Surrogate-model predictions

Q: What does ML-r²SCAN+rVV10 give for Pt3Sn(111) on Mg-ended KMgF3(001) (cubic perovskite structure) (remark: this method failed a lab check: a work of adhesion's change between two substrates)?
A: The interfacial cleavage energy is 0.5 J/m².

Task: estimate the ML-r²SCAN+rVV10 result for cubic SrSe(100) on top of cuprite Cu2O(111).
Answer: work of separation (WoS) 1.08 J/m²

Task: estimate the ML-r²SCAN+rVV10 result for rhombohedral RbLuSe2(0001) on top of orthorhombic antiperovskite Sr3SiO(100).
Answer: work of separation (WoS) 0.73 J/m²

Task: estimate the ML-r²SCAN+rVV10 result for tetragonal HfO2(001) on top of cubic CaO(100).
Answer: work of separation (WoS) 1.01 J/m²

Task: estimate the ML-r²SCAN+rVV10 result for cubic YP(100) on top of β-YSF(0001) (remark: this method failed a lab check: work of separation).
Answer: work of separation (WoS) 1.05 J/m²

Task: estimate the ML-r²SCAN+rVV10 result for Pmc21 ScAlN2(010) [wurtzite (10-10)] on Pnma Ca2SiO4(100).
Answer: work of separation (WoS) 1.98 J/m²

Task: estimate the ML-r²SCAN+rVV10 result for Cmcm Pd3Te2(010) on P21/c Pd7Se2(001).
Answer: work of separation (WoS) 2.31 J/m²

Task: estimate the ML-r²SCAN+rVV10 result for tetragonal Nb5Si3(101) on top of trigonal Ti2O(10-10).
Answer: work of separation (WoS) 4.85 J/m²